Machine-learning estimates, not calculations

compound; functional; work of separation per unit area [J m⁻²]
film of body-centered cubic Ta (110) on cubic NiAl (111); surrogate r2SCAN+rVV10; 4.3
film of trigonal CaZn2P2 (0001) on tetragonal SrMoO4 (112); surrogate r2SCAN+rVV10; 0.6
film of hexagonal Ti (0001) on B2 HoHg (110); surrogate r2SCAN+rVV10; 3
film of trigonal IrGe4 (10-10) on cubic HoTl (100); surrogate r2SCAN+rVV10; 3.1